Estimated by a model fitted to DFT

| Compound | Space group | Case | Functional | Remark | Result |
|---|---|---|---|---|---|
| monoclinic hafnium oxide | P21/c | Hf_O–Li_i | estimated HSE06 hybrid DFT | shallow levels aren't counted | transition level above valence band (+5/+3) 2.96 eV |
| 4H-SiC | P63mc | Al on Si's site next to Pt on Si's site | ML-estimated HSE06 hybrid DFT | shallow levels aren't counted | transition level above valence band (+1/0) 0.33 eV |